# Neural-network predictions for materials that may not exist

ML-r²SCAN+rVV10 predicts that bilayer CdBr2 (remark: this method failed a lab check) has a separation work of 0.18 J m-2. ML-r²SCAN+rVV10 gives bilayer Ga2Se5 (remark: this method failed a lab check) a separation work of 0.28 J m-2. ML-r²SCAN+rVV10 predicts that 2L-CrSiTe₃ (remark: this method failed a lab check) has a separation work of 0.27 J m-2. ML-r²SCAN+rVV10 gives bilayer LaFI2 (remark: this method failed a lab check) a separation work of 0.22 J m-2. ML-r²SCAN+rVV10 gives bilayer BaCl2(H2O)2 (remark: this method failed a lab check) a separation work of 0.55 J m-2. ML-r²SCAN+rVV10 predicts that bilayer NaAl(OH)4 (remark: this method failed a lab check) has a separation work of 0.50 J m-2. ML-r²SCAN+rVV10 gives 2L-ZrI₂ (remark: this method failed a lab check) a separation work of 0.25 J m-2. ML-r²SCAN+rVV10 gives 2L-SrB₂Te₆ (remark: this method failed a lab check) a separation work of 0.33 J m-2. ML-r²SCAN+rVV10 gives 2L-YAgP₂Se₆ (remark: this method failed a lab check) a separation work of 0.25 J m-2. ML-r²SCAN+rVV10 predicts that 2L-Nb₃Cl₈ (remark: this method failed a lab check) has a separation work of 0.23 J m-2. ML-r²SCAN+rVV10 gives bilayer ScI3 (remark: this method failed a lab check) a separation work of 0.19 J m-2. ML-r²SCAN+rVV10 gives 2L-Ta₂AsS₂ (remark: this method failed a lab check) a separation work of 0.38 J m-2. ML-r²SCAN+rVV10 gives bilayer TeI2 (remark: this method failed a lab check) a separation work of 0.22 J m-2. ML-r²SCAN+rVV10 gives 2L-LuSe₃ (remark: this method failed a lab check) a separation work of 0.39 J m-2. ML-r²SCAN+rVV10 predicts that bilayer SiTe (remark: this method failed a lab check) has a separation work of 0.30 J m-2. ML-r²SCAN+rVV10 gives 2L-Nb₃TeCl₇ (remark: this method failed a lab check) a separation work of 0.24 J m-2. ML-r²SCAN+rVV10 predicts that 2L-ThNBr (remark: this method failed a lab check) has a separation work of 0.37 J m-2. ML-r²SCAN+rVV10 gives bilayer Bi2TeS2 (remark: this method failed a lab check) a separation work of 0.28 J m-2. ML-r²SCAN+rVV10 predicts that 2L-CoI₂ (remark: this method failed a lab check) has a separation work of 0.22 J m-2. ML-r²SCAN+rVV10 predicts that 2L-Bi₂Te₂S (remark: this method failed a lab check) has a separation work of 0.29 J m-2. ML-r²SCAN+rVV10 gives 2L-GdPS₄ (remark: this method failed a lab check) a separation work of 0.24 J m-2. ML-r²SCAN+rVV10 gives 2L-HfS (remark: this method failed a lab check) a separation work of 0.52 J m-2. ML-r²SCAN+rVV10 predicts that bilayer YS3 (remark: this method failed a lab check) has a separation work of 0.33 J m-2. ML-r²SCAN+rVV10 predicts that 2L-VSe₂I₂ (remark: this method failed a lab check) has a separation work of 0.23 J m-2. ML-r²SCAN+rVV10 gives 2L-Ni₃TeI₇ (remark: this method failed a lab check) a separation work of 0.26 J m-2. ML-r²SCAN+rVV10 predicts that 2L-Sb₂TeSe₂ (remark: this method failed a lab check) has a separation work of 0.31 J m-2. ML-r²SCAN+rVV10 predicts that 2L-FeSe₂ (remark: this method failed a lab check) has a separation work of 0.42 J m-2. ML-r²SCAN+rVV10 gives bilayer AgC2H3O3 (remark: this method failed a lab check) a separation work of 0.37 J m-2. ML-r²SCAN+rVV10 gives 2L-Zr₂PTe₂ (remark: this method failed a lab check) a separation work of 0.36 J m-2. ML-r²SCAN+rVV10 gives 2L-TaOsTe₄ (remark: this method failed a lab check) a separation work of 0.36 J m-2. ML-r²SCAN+rVV10 gives bilayer PdTeS (remark: this method failed a lab check) a separation work of 0.55 J m-2. ML-r²SCAN+rVV10 gives 2L-WLi₂S₄ (remark: this method failed a lab check) a separation work of 0.18 J m-2.